Crystal  Symmetry  System  Method  Remark  Result
monoclinic magnesium pyrovanadate  P2₁/c  magnesium self-interstitial (Mgᵢ)  ML-r2SCAN with HSE06 band edges  further charges may be stable  trap level E_t − E_v (0/+) 3.6 eV
TeO₂-WO₃-Nb₂O₅ glass (19.7 mol% WO₃ and 9.3 mol% Nb₂O₅, balance TeO₂)  -  -  ML-r2SCAN+rVV10  a learned potential made the glass  Young's modulus (Y) 51 GPa
rhombohedral Ba₂Mg₁₅Ag₂  R3̄m  -  ML-r2SCAN  -  E_f -0.1 eV atom⁻¹
trigonal Cd₂SeS  P3m1  -  ML-r2SCAN+rVV10  without LO-TO splitting  top zone-centre optical mode 270 cm^-1
Na₂O/Al₂O₃-doped SiO₂ glass (9.9 mol% Na₂O and 6.4 mol% Al₂O₃)  -  -  ML-r2SCAN with HSE06's shift  a learned potential made the glass; this method failed a lab check  estimated E_g (Tauc) 6.7 eV
monoclinic Ho₂RhSc  P2₁/m  -  ML-r2SCAN  -  plasma energy ħω_p (r2SCAN) 2.3 eV
Ac6N  P-31m  (2-1-11) surface  ML-RPBE  -  OH adsorption energy using the revised PBE functional of Hammer, Hansen and Nørskov -2.2 eV
RbNaS  Pbcn  -  ML-r2SCAN and HSE06  -  static relative permittivity 8
a-Al₂O₃/AuLa interface  -  -  ML-r2SCAN  a learned potential made the glass  ideal work of separation with unrelaxed surfaces 2.5 J/m2
amorphous Na74Zr26 oxide  -  -  ML-r2SCAN with HSE06's shift  a learned potential made the glass; this method failed a lab check  estimated E_g (Tauc) 4.3 eV
(110)-oriented chalcopyrite BeSiP₂ surface  -  -  an ML model of the study of adsorption in HSE06 (starting from r2SCAN's structures)  -  ΔE_ads(CO) at the HSE06 level -0.6 eV
orthorhombic NdYAcS₃N  Pnma  -  ML-r2SCAN  -  bulk modulus B 78 GPa
rhombohedral KTl₂In₃F₁₂  R3̄m  -  ML-r2SCAN  -  hole mass 13 m_e
(111)-oriented orthorhombic Ba₂CuZn surface  Amm2  -  ML-r2SCAN  -  surface energy γ 0.4 J/m2
Na₃Tm₂InSe₆  C2/m, No. 12  Sc on the Na site  ML-r2SCAN+rVV10 with HSE06 band edges  further charges may be stable; 4f levels left out  trap level E_t − E_v (0/+) 2.1 eV
In0.0625Al0.25Ga0.6875N/AlN on GaN(0001)  -  -  ML-HSE06+SOC  this method failed a lab check  conduction band step from In₀.₀₆₂₅Al₀.₂₅Ga₀.₆₈₇₅N to AlN 1.3 eV